LaYNi₂Ge₄ (space group Amm2), (113) facet by ML-DFT-r2SCAN → work function 3.94 eV
Rb₂MgNi₄TeO₉ (space group C2/m), (001) facet by ML-r2SCAN+U+rVV10 → surface energy 0.61 J/m2